Approximate values: calculated results with some random noise added.

For the ΔE_m for migration in the (0 0 1) plane of C migration by the vacancy mechanism in AlN (P63mc, wurtzite, on N's site, paired with a vacancy of N, charge +2), approximate HSE06 hybrid DFT yields 3.52 eV.
For a system consisting of germanium interstitial migration in 3C-silicon carbide (q = 0), the approximate HSE06 hybrid DFT ΔE_m for 3D migration is 2.38 eV.
For Ru migration by the vacancy mechanism in Mo (Im-3m, bcc, on Mo's site, paired with a vacancy of Mo), we find the approximate r2SCAN meta-GGA ΔE_m for 3D migration to be about 1.60 eV.
As for lithium interstitial migration in orthorhombic disilicon dinitride oxide (q = +1), the energy barrier for migration along [0 0 1] with approximate HSE06 hybrid DFT comes out at about 0.19 eV.
The energy barrier for migration along [0 0 1] obtained with approximate r2SCAN meta-GGA for beryllium interstitial migration in zircon-type ZrSiO₄ (q = +2) is about 0.61 eV.
The approximate HSE06 hybrid DFT functional places the ΔE_m for 3D migration for gold interstitial migration in ordered zinc-blende Si₀.₅Ge₀.₅ (q = +1) at about 0.15 eV.
[approximate r2SCAN meta-GGA] The ΔE_m for 3D migration for fluorine interstitial migration in hcp cobalt is about 0.91 eV.
